# ML estimates for known or invented materials (not first-principles results)

Q: What does ML-r2SCAN give for BaGaF5 (space group P21/c)?
A: The vl is 4.07 km s⁻¹.

Q: What does ML-r2SCAN give for Sc₆TiGa₂ (space group P6̄2m, hexagonal)?
A: The vl is 5.66 km s⁻¹.